lithium(100) on top of platinum silicide (100), coincidence cell 2 by ML-r2SCAN+rVV10 (remark: this method failed a lab check) → work of separation 2.64 J/m²